Estimated by a model fitted to DFT

Q: What does estimated r2SCAN give for the -1 state of vacancy-mediated Ta_Al (V_Al partner) in Al2O3 [R-3c] (corundum)?
A: The rate-limiting migration barrier is 2.75 eV.

Q: What does estimated HSE06 give for the interstitial Cr atom carrying total charge +2 in monoclinic ZrO2?
A: The long-range migration barrier is 2.69 eV.

Task: estimate the ML-predicted r2SCAN result for migration of interstitial bismuth in C [Fd-3m] (diamond-cubic, charge 0).
Answer: migration enthalpy 5.64 eV

Task: estimate the estimated HSE06 result for interstitial As atoms, q = +1 in bulk 2H-WSe2.
Answer: migration barrier 0.97 eV

Q: What does ML-r2SCAN give for Fe atom at an interstitial site in charge state +2 in BeO (wurtzite)?
A: The rate-limiting migration barrier is 1.43 eV.

Q: What does surrogate r2SCAN give for interstitial I atoms [+3] in TiO2 [I41/amd] (anatase)?
A: The migration enthalpy is 1.5 eV.

Task: estimate the surrogate HSE06 result for interstitial helium diffusion in InGaZnO4 [P2/m] (ordered crystalline, charge +2).
Answer: rate-limiting migration barrier 1.24 eV

Task: estimate the surrogate r2SCAN result for interstitially diffusing Se, q = +4 in HfSiO4 [I41/amd] (zircon-type).
Answer: migration energy 2.01 eV

Task: estimate the ML-HSE06 result for substitutional S on the O sublattice diffusing with a O vacancy in charge state -2 in ZrSiO4 (zircon-type).
Answer: migration energy 4.43 eV

Task: estimate the surrogate r2SCAN result for mobile interstitial S carrying total charge -2 in SiC [P63mc] (4H).
Answer: migration barrier 1.57 eV

Q: What does ML-r2SCAN give for interstitial As, q = -1 in GaP (zinc-blende)?
A: The migration barrier is 0.84 eV.

Task: estimate the ML-estimated r2SCAN result for B(i) [+3] in Si3N4 (β-phase).
Answer: migration energy 0.64 eV

Task: estimate the estimated r2SCAN result for the Cr interstitial with charge 0 in cubic BN.
Answer: energy barrier for diffusion (excluding formation) 1.89 eV

Task: estimate the surrogate HSE06 result for Co interstitial [0] in GaSb [F-43m] (zinc-blende).
Answer: migration barrier 0.27 eV

Task: estimate the ML-estimated HSE06 result for Fe migration by the vacancy mechanism in Sc2O3 [Ia-3] (bixbyite, on Sc's site, paired with a vacancy of Sc, charge -3).
Answer: migration barrier 2.28 eV

Q: What does ML-predicted r2SCAN give for the interstitial Bi atom, q = +1 in zinc-blende CdTe?
A: The long-range migration barrier is 0.76 eV.

Task: estimate the estimated HSE06 result for S(i) in charge state +2 in GaAs [F-43m] (zinc-blende).
Answer: migration barrier 1.23 eV

Task: estimate the estimated HSE06 result for Ga_int in charge state +3 in ZnSe (zinc-blende).
Answer: migration enthalpy 1.32 eV

Task: estimate the ML-predicted r2SCAN result for interstitially diffusing Hf in the +4 charge state in AlN [P63mc] (wurtzite).
Answer: energy barrier for diffusion (excluding formation) 2 eV

Q: What does estimated r2SCAN give for interstitial Si atoms [0] in Cu2O (cuprite)?
A: The kinetic barrier to long-range diffusion is 0.79 eV.

Task: estimate the ML-estimated r2SCAN result for Ni(i) in the 0 charge state in Ga2O3 (β-phase).
Answer: diffusion barrier 0.37 eV

Q: What does surrogate r2SCAN give for Sb_int [+3] in MgO (rock-salt)?
A: The activation energy for migration is 2.06 eV.

Task: estimate the estimated HSE06 result for C hopping via vacancies in In2O3 [Ia-3] (bixbyite, on In's site, paired with a vacancy of In, charge -2).
Answer: migration energy 2.42 eV

Q: What does surrogate r2SCAN give for Mg hopping via vacancies in TaN [P-6m2] (WC-type, on N's site, paired with a vacancy of N)?
A: The migration barrier is 4.59 eV.